Approximate values: calculated results with some random noise added.

For the lanthanum–carbon complex (La$_{Al}$–C$_{Al}$) in α-aluminum oxide, the E$_{b}$ (C$_{Al}$ (q = +1) + La$_{Al}$ (q = 0) ⇌ (C$_{Al}$–La$_{Al}$) (q = +1), positive means attraction) at the approximate PBE0 level of theory is 0.85 eV.
Going by approximate r²SCAN, the E$_{b}$ (Sn$_{Ga}$ (q = +1) + V$_{Ga}$ (q = -3) ⇌ (Sn$_{Ga}$–V$_{Ga}$) (q = -2), positive means attraction) for the vacancy–tin complex (V$_{Ga}$–Sn$_{Ga}$) in IGZO (P2/m, monoclinic, ordered alloy) (remark: v_Ga can rearrange into a lower defect) should be about 1.38 eV.
According to approximate HSE06, the E$_{b}$ (S$_{Si}$ (q = 0) + Si$_{i}$ (q = 0) ⇌ (S$_{Si}$–Si$_{i}$) (q = 0), positive means attraction) for the silicon–sulfur complex (Si$_{i}$–S$_{Si}$) in diamond cubic silicon (remark: S_Si–Si_i(0) has rearranged away from the named sites) equals 4.20 eV.
Property: E$_{b}$ (Sc$_{Hf}$ (q = +1) + Si$_{Hf}$ (q = +1) ⇌ (Sc$_{Hf}$–Si$_{Hf}$) (q = +2), positive means attraction); system: the silicon–scandium complex (Si$_{Hf}$–Sc$_{Hf}$) in hafnia (Pca2$_{1}$, orthorhombic) (remark: the host may rearrange around Sc_Hf–Si_Hf(+2); the host may rearrange around Sc_Hf(+1)); approximate r²SCAN value: about 0.03 eV.
Result for an oxygen divacancy (V$_{O}$–V$_{O}$) in monoclinic hafnia (P2$_{1}$/c, monoclinic), approximate HSE06 level, E$_{b}$ (n-type limit, E$_{F}$ = E$_{c}$, positive means attraction): 0.16 eV.
Applied to Hf on La's site next to N on O's site in hexagonal La2O3 (P-3m1) (remark: Hf_La–N_O(+5) may not be converged; N_O(+4) may not be converged), approximate HSE06 gives the E$_{b}$ (Hf$_{La}$ (q = +1) + N$_{O}$ (q = +4) ⇌ (Hf$_{La}$–N$_{O}$) (q = +5), positive means attraction) as about 0.14 eV.
For the magnesium–beryllium complex (Mg$_{Si}$–Be$_{Si}$) in 4H-silicon carbide, we find the approximate HSE06 E$_{b}$ (E$_{F}$ = E$_{v}$ + E$_{g}$/2, positive means attraction) to be about -0.7 eV.
For Fe on Ga's site next to Zr on Ga's site in beta-Ga2O3 (C2/m), the approximate HSE06 E$_{b}$ (Fermi level at the host's own trapped hole's level, positive means attraction) is about -0.54 eV.
With the approximate HSE06 functional, the E$_{b}$ (Ge$_{Al}$ (q = -3) + Zn$_{Al}$ (q = -1) ⇌ (Ge$_{Al}$–Zn$_{Al}$) (q = -4), positive means attraction) for the zinc–germanium complex (Zn$_{Al}$–Ge$_{Al}$) in α-aluminum oxide (remark: some electrons of Ge_Al–Zn_Al(-4) may be the host's own; Ge_Al–Zn_Al(-4) may not be converged; some electrons of Ge_Al(-3) may be the host's own) works out to -0.42 eV.
For a system consisting of an oxygen divacancy (V$_{O}$–V$_{O}$) in theta-aluminum oxide, the approximate HSE06 E$_{b}$ (V$_{O}$ (q = 0) + V$_{O}$ (q = 0) ⇌ (V$_{O}$–V$_{O}$) (q = 0), positive means attraction) is about 0.1 eV.
Next is the oxygen–phosphorus complex (O$_{i}$–P$_{Si}$) in beta-silicon nitride (P6$_{3}$/m, hexagonal) (remark: the host may rearrange around P_Si–O_i(-3); the host may rearrange around O_i(-2)), where approximate r²SCAN puts the E$_{b}$ (P$_{Si}$ (q = -1) + O$_{i}$ (q = -2) ⇌ (P$_{Si}$–O$_{i}$) (q = -3), positive means attraction) at about 0.4 eV.
The approximate HSE06 prediction for the E$_{b}$ (N$_{O}$ (q = +5) + Sb$_{Sn}$ (q = +1) ⇌ (N$_{O}$–Sb$_{Sn}$) (q = +6), positive means attraction) of the antimony–nitrogen complex (Sb$_{Sn}$–N$_{O}$) in rutile tin dioxide (remark: N_O–Sb_Sn(+6) may not be converged; the host may rearrange around N_O–Sb_Sn(+6); N_O(+5) can rearrange into a lower defect; N_O(+5) may not be converged; the host may rearrange around N_O(+5)) is -0.57 eV.
